# Properties predicted by machine learning (not simulated directly)

NaTiS4 (space group P21/c)
functional: ML-r2SCAN
orientation-averaged linear expansion coefficient α(300 K): 22 10⁻⁶/K

Zr6Ti6C5N (space group I41/amd)
functional: ML-r2SCAN
orientation-averaged linear expansion coefficient α(300 K): 6 10⁻⁶/K

Ti3Ga4B4Pt (space group C222)
functional: ML-r2SCAN, quasi-harmonic to first order
mean linear thermal expansion coefficient at room temperature from r2SCAN: 9 10⁻⁶/K

Y2Ni7 (space group R-3m)
functional: ML-r2SCAN
orientation-averaged linear expansion coefficient α(300 K): 11 10⁻⁶/K

ZnSnP2 (space group I-42d)
functional: ML-r2SCAN, quasi-harmonic to first order
mean linear thermal expansion coefficient at room temperature from r2SCAN: 6 10⁻⁶/K

Eu2CCl (space group P63/mmc)
functional: ML-r2SCAN, quasi-harmonic to first order
mean linear thermal expansion coefficient at room temperature from r2SCAN: 17 10⁻⁶/K

Cr23C6-type Ni20Al3B6
functional: ML-r2SCAN, quasi-harmonic to first order
mean linear thermal expansion coefficient at room temperature from r2SCAN: 10 10⁻⁶/K

YCu6Zn6 (space group P2/m)
functional: ML-r2SCAN
orientation-averaged linear expansion coefficient α(300 K): 17 10⁻⁶/K

BaMgZnS3 (space group Cmcm)
functional: ML-r2SCAN, quasi-harmonic to first order
mean linear thermal expansion coefficient at room temperature from r2SCAN: 17 10⁻⁶/K

CaNi2As2 (space group P4/nmm)
functional: ML-r2SCAN, quasi-harmonic to first order
mean linear thermal expansion coefficient at room temperature from r2SCAN: 16 10⁻⁶/K

MgBeCd2Si5As4 (space group Fdd2)
functional: ML-r2SCAN+rVV10
orientation-averaged linear expansion coefficient α(300 K): 6 10⁻⁶/K

Hf4Zr4Ti3Al12Au5 (space group P1)
functional: ML-r2SCAN, quasi-harmonic to first order
mean linear thermal expansion coefficient at room temperature from r2SCAN: 9 10⁻⁶/K

S5As4 (space group I4/m)
functional: ML-r2SCAN
orientation-averaged linear expansion coefficient α(300 K): 19 10⁻⁶/K

Ag2BeSiO4 (space group I-4)
functional: ML-r2SCAN, quasi-harmonic to first order
mean linear thermal expansion coefficient at room temperature from r2SCAN: 8 10⁻⁶/K

Ni2MoAg (space group Fm-3m)
functional: ML-r2SCAN, quasi-harmonic to first order
mean linear thermal expansion coefficient at room temperature from r2SCAN: 12 10⁻⁶/K

Mn2FeSi (space group Fm-3m)
functional: ML-r2SCAN
orientation-averaged linear expansion coefficient α(300 K): 12 10⁻⁶/K